Predictions of a model fitted to DFT for possibly hypothetical materials (not calculations).

Within ML-DFT (r2SCAN), crystalline Ti3Mg on amorphous HfSiO4 with 4.5 O/nm² between them (remark: a learned potential made the glass) is found to have a unrelaxed work of separation of 2.35 J/m².

Al$_{0.8}$In$_{0.2}$O$_{1.29}$N$_{0.14}$ on a single-layer molybdenum disulfide substrate was studied in ML-r2SCAN with hybrid band edges (remark: a learned potential made the glass; this method failed a lab check), where its electron barrier equals 0.99 eV.

Within ML-r2SCAN with HSE06's shift, glassy (Al$_2$O$_3$)$_{0.414}$(Ta$_2$O$_5$)$_{0.198}$(HfO$_2$)$_{0.276}$(La$_2$O$_3$)$_{0.112}$ (remark: a learned potential made the glass; this method failed a lab check) is found to have an estimated Tauc gap of 5.15 eV.

Within ML-r2SCAN with HSE06 band edges, Na on Zn's site in Ag2CdZn3Ga2S8 (P1) (remark: further charges may be stable) is found to have a transition level above valence band (0/-1) of 0.36 eV.

Zn$_5$TeO$_4$ (P1) was studied in ML-DFT (r2SCAN) (remark: without LO-TO splitting), where its highest zone-center phonon frequency equals 522 cm⁻¹.

Within ML-DFT (r2SCAN), Hf$_2$MoO$_7$ (R3m) is found to have an estimated band gap of 3.09 eV.

Within ML-DFT (r2SCAN), AlB$_{12}$H$_{12}$ (C2/c) is found to have a mean electron effective mass of 2.9 electron masses.

Within ML-DFT (r2SCAN), V$_\text{Sn}^{×}$ in Mg$_3$Sn$_2$N$_2$ (P6$_3$/mmc) (tin-rich environment) is found to have a formation energy of 0.58 eV.

Ba$_2$Ga$_{12}$Cs$_5$ (R$\bar{3}$m) was studied in ML-DFT (r2SCAN), where its bulk modulus equals 20.9 GPa.

glassy (B$_2$O$_3$)$_{0.316}$(MgO)$_{0.579}$(SiO$_2$)$_{0.105}$ was studied in ML-DFT (r2SCAN) (remark: a learned potential made the glass), where its static dielectric constant equals 6.50.

ordered BaIn$_{0.5}$Ga$_{0.5}$ (P4/mmm) was studied in ML-DFT (r2SCAN), where its shear modulus equals 17.0 GPa.

Within ML-r2SCAN+rVV10 with HSE06 band edges, the interface between AgMg(110) and sodium tantalate (010) is found to have an electron barrier of 0.15 eV.